* La2Mo3WO14F2 in P4/mmm: ML-r²SCAN + spin-orbit coupling valence spin splitting 0.00 meV
* C$_{13}$H$_{8}$AlAu$_{2}$FO in P$\bar{1}$, no. 2: ML-r²SCAN + spin-orbit coupling valence spin splitting 0.00 meV
* C$_{13}$H$_{9}$BCl$_{3}$Si in P$\bar{1}$, no. 2: ML-r²SCAN + spin-orbit coupling valence spin splitting 0.00 meV
* Zn$_{2}$H$_{8}$N$_{6}$O$_{7}$ in P2/c, no. 13: ML-r²SCAN + spin-orbit coupling valence spin splitting 0.00 meV
* ZnRb$_{2}$FrH$_{5}$ in C2/m, no. 12: ML-r²SCAN + spin-orbit coupling valence spin splitting 0.00 meV
* Sn15CO32 in P1: ML-r²SCAN + spin-orbit coupling valence spin splitting 0.02 meV
* K3Br2Cl in Immm: ML-r²SCAN + spin-orbit coupling valence spin splitting 0.00 meV
* TiFrKO$_{3}$ in C2/c, no. 15: ML-r²SCAN + spin-orbit coupling valence spin splitting 0.00 meV
* Ge$_{32}$H$_{28}$I$_{2}$O$_{6}$S$_{2}$ in P$\bar{1}$, no. 2: ML-r²SCAN + spin-orbit coupling valence spin splitting 0.00 meV
* SrMgAsF in P21: ML-r²SCAN + spin-orbit coupling valence spin splitting 1.98 meV
* SnNa$_{3}$CsO$_{4}$ in P1, no. 1: ML-r²SCAN + spin-orbit coupling valence spin splitting 0.77 meV
* TiLaRbSe$_{2}$S$_{2}$ in C2/m, no. 12: ML-r²SCAN + spin-orbit coupling valence spin splitting 0.00 meV
* SrMgSnNb$_{2}$O$_{8}$ in P$\bar{1}$, no. 2: ML-r²SCAN + spin-orbit coupling valence spin splitting 0.00 meV
* VNaZnO$_{4}$ in P2$_{1}$/m, no. 11: ML-r²SCAN + spin-orbit coupling valence spin splitting 0.00 meV
* MgSO4·11H2O in P-1: ML-r²SCAN + spin-orbit coupling valence spin splitting 0.00 meV
* RhLiRb$_{2}$F$_{6}$ in Fm$\bar{3}$m, no. 225: ML-r²SCAN + spin-orbit coupling valence spin splitting 0.00 meV
* Rb$_{4}$WO$_{10}$P$_{2}$ in P4$_{2}$/nmc, no. 137: ML-r²SCAN + spin-orbit coupling valence spin splitting 0.00 meV
* H$_{4}$Ti$_{5}$Te$_{3}$O$_{24}$ in P2/c, no. 13: ML-r²SCAN + spin-orbit coupling valence spin splitting 0.00 meV
* C$_{8}$H$_{18}$Ni$_{2}$I$_{2}$N$_{2}$ in P2$_{1}$/c, no. 14: ML-r²SCAN + spin-orbit coupling valence spin splitting 0.00 meV
* KSrLuF6 in P-31c: ML-r²SCAN + spin-orbit coupling valence spin splitting 0.00 meV
* NbPbYO$_{6}$ in P2$_{1}$/c, no. 14: ML-r²SCAN + spin-orbit coupling valence spin splitting 0.00 meV
* Ga$_{4}$Y$_{3}$AcF$_{24}$ in Pna2$_{1}$, no. 33: ML-r²SCAN + spin-orbit coupling valence spin splitting 0.20 meV
* monoclinic LaCrO4Cl in No. 12: ML-r²SCAN + spin-orbit coupling valence spin splitting 0.00 meV
* AgSn2Br5 in I4/mcm: ML-r²SCAN + spin-orbit coupling valence spin splitting 0.00 meV
* O$_{18}$H$_{48}$Si$_{4}$Ga in R3, no. 146: ML-r²SCAN + spin-orbit coupling valence spin splitting 0.02 meV
* ordered ZnTe$_{0.5}$S$_{0.5}$ in P$\bar{4}$m2, no. 115: ML-r²SCAN + spin-orbit coupling valence spin splitting 0.00 meV
* BaGa(BO3)F2 in P-62c: ML-r²SCAN + spin-orbit coupling valence spin splitting 0.44 meV
* YCa$_{2}$SbSe$_{6}$ in Cc, no. 9: ML-r²SCAN + spin-orbit coupling valence spin splitting 11.50 meV
* K2Ra(SO4)2 in R-3m: ML-r²SCAN + spin-orbit coupling valence spin splitting 0.00 meV
* Ag2SnF6 in P21/c: ML-r²SCAN + spin-orbit coupling valence spin splitting 0.00 meV
* GaScSrS$_{4}$ in Imma, no. 74: ML-r²SCAN + spin-orbit coupling valence spin splitting 0.00 meV
* trigonal KHo2CuO4 in No. 164: ML-r²SCAN + spin-orbit coupling valence spin splitting 0.00 meV